Note: every value here is a machine-learned estimate of the named method's result; none was calculated or measured. Some random noise has been added.

The ML-predicted r2SCAN+rVV10 number for the relaxed adhesion energy (work per area to split the interface, minimized over which surface keeps the impurity) of the Ag (111)/Ca-ended CaSnO₃ (010) stack with 11.8 magnesium atoms per square nanometre between the layers (remark: this method failed a lab check: a work of adhesion's change between two substrates) is about 1.7 J m⁻².
The relaxed work of adhesion that ML-predicted r2SCAN+rVV10 assigns to Sb (0001) in contact with B-ended ScB₂ (11-21) across an interface containing 6.7 atoms/nm² of sulfur (remark: this method has passed no lab check, and failed one on pairs that react) is 0.42 J m⁻².
Checked the ML-predicted DFT-r2SCAN film-substrate work of separation (including relaxation, with the impurity remaining on the surface where it is more stable) for the Mo (110)/Mo₂C (101) interface with an amount of titanium equivalent to 0.92 ML (remark: not checked against measurements) and got 4.3 J m⁻².
For the relaxed separation work for the Au (001)/CoSi (110) junction incorporating 9.8e14 aluminum atoms per square centimetre (remark: not checked against measurements), the ML-predicted DFT-r2SCAN value is about 1.97 J m⁻².
Applied to CuAu (101) on MoB (112) with 6.5e14 atoms/cm² of fluorine between them (remark: not checked against measurements), ML-predicted DFT-r2SCAN gives the interfacial work of separation as about 0.6 J m⁻².
Using ML-predicted DFT-r2SCAN, we find that the impurity-modified work of separation for the Cu (111)/corundum-type In₂O₃ (0001) boundary decorated with 6.4e14 chlorine atoms per square centimetre (remark: not checked against measurements) is 0.0 J m⁻².
Within ML-predicted r2SCAN+rVV10, the separation energy per unit area (after relaxation, impurity kept on the side that minimizes the energy) for Ag (001) on CdF₂ (111) with titanium at an areal density of 14.0 nm^-2 between them (remark: this method failed a lab check: a work of adhesion's change between two substrates) comes to 1.6 J m⁻².
If ML-predicted DFT-r2SCAN is used for Ru (0001) on PdCoO₂ (01-12) with 7.3e14 sulfur atoms per square centimetre where the two meet (remark: not checked against measurements), the resulting separation energy per unit area (after relaxation, impurity kept on the side that minimizes the energy) is 0.4 J m⁻².
What does ML-predicted r2SCAN+rVV10 give for the interfacial work of separation (both surfaces relaxed, impurity retained by the one that binds it more strongly) of TiN (001) on NiGe (210) with hydrogen at a coverage of 0.46 ML where the two meet (remark: this method has passed no lab check, and failed one on pairs that react)? 0.7 J m⁻².
Applied to Rh (111) on Hf-ended SrHfO₃ (101) with phosphorus impurities at 6.0e14 cm⁻² where the two meet (remark: not checked against measurements), ML-predicted DFT-r2SCAN gives the interfacial work of separation as about 0.45 J m⁻².
For reference, the ML-predicted DFT-r2SCAN relaxed adhesion energy (work per area to split the interface, minimized over which surface keeps the impurity) for Co (0001)/PdCoO₂ (01-12) with 7.3 atoms of fluorine per square nanometre between film and substrate (remark: not checked against measurements) is about 0.6 J m⁻².
At the ML-predicted DFT-r2SCAN level, the interfacial work of separation (both surfaces relaxed, impurity retained by the one that binds it more strongly) for CuZn (110) bonded to ZrN (001) with 3.2 chlorine atoms per square nanometre in between (remark: not checked against measurements) is 0.4 J m⁻².
The value we adopt for the ML-predicted r2SCAN+rVV10 film-substrate work of separation (including relaxation, with the impurity remaining on the surface where it is more stable) of the RuAl (110)/Hf-ended SrHfO₃ (101) junction incorporating 5.3 atoms of silicon per square nanometre (remark: this method failed a lab check: a work of adhesion's change between two substrates) is 1.9 J m⁻².
[ML-predicted DFT-r2SCAN] The impurity-modified work of separation for the W (110)/MgO (001) boundary decorated with titanium impurities at 6.8e14 cm⁻² (remark: not checked against measurements) is 0.9 J m⁻².
